Within ML-r2SCAN+rVV10, amorphous SnO2-Al2O3-HfO2-ZnO (20.4 mol% HfO2, 19.8 mol% Al2O3 and 9.6 mol% ZnO, balance SnO2) (remark: a learned potential made the glass) is found to have a Young's modulus of 142 GPa.
NaAlTe2 in C2/c, #15 was studied in ML-r2SCAN and r2SCAN+rVV10, where its static dielectric constant equals 10.7.
Ca2Ir4InGe3 in P-4m2, #115 was studied in ML-r2SCAN, where its bulk modulus equals 142 GPa.
amorphous La2O3-SrO-SiO2 (36.8 mol% SiO2 and 22.7 mol% La2O3, balance SrO) was studied in ML-r2SCAN (remark: a learned potential made the glass), where its estimated gap with tail states equals 4.08 eV.
Hf2Zr4NbZn6Mo2Pt12 in R-3m, #166 was studied in ML-r2SCAN, where its estimated band gap equals 0.00 eV.
Within ML-r2SCAN, K4CrGa4Sn4Ru6 in P4/mcc, #124 is found to have a plasma frequency of 2.12 eV.
the interface of Ba0.5Ca0.5Zr0.5Hf0.5O3 with SrZr0.25Sn0.75O3, (001) orientation, at the in-plane lattice constant of PbSnO3 was studied in an ML model of a dielectric-dependent hybrid+SOC (remark: this method failed a lab check), where its electron barrier from the first layer into the second equals -0.59 eV.
Hf2SnO6 in Pbcn, #60 was studied in ML-r2SCAN, where its electronic permittivity by r2SCAN equals 4.28.
HfGe2 on CdS(0001) was studied in ML-r2SCAN, where its interface energy equals -0.78 J/m².
ZrInPtRh5 in P-42m, #111 was studied in ML-r2SCAN, where its bulk modulus equals 224 GPa.
La2YTaO7 in Imma, #74 was studied in ML-r2SCAN, where its static dielectric constant equals 34.2.
Be2TeSe in Pmc21, #26 was studied in ML-r2SCAN+rVV10, where its shear modulus equals 48.2 GPa.
Within ML-r2SCAN, C7Ni2(2-1-11) in P-31m, #162 is found to have a work function of 4.54 eV.
Within ML-HSE06 on a learned potential's paths, V_O migration in pyrochlore Eu2Ti2O7 (ion charge: -2, path: the easiest) is found to have a migration barrier of 0.44 eV.
Within ML-r2SCAN, Zr46Ca24Hf18Y12 glass (remark: a learned potential made the glass) is found to have a formation energy of 0.24 eV/atom.
ZnMnSbO6 in P-31c was studied in ML-r2SCAN+U, where its formation energy equals -1.49 eV/atom.